# Values estimated by a neural network for materials that may not exist (not first-principles results)

## Cu3Al4Se8 (P-1)
ML-r²SCAN+U results
B_0: 53 GPa

## Sr5Mg3Se8 (R-3m)
ML-r²SCAN+rVV10 results
B_0: 52 GPa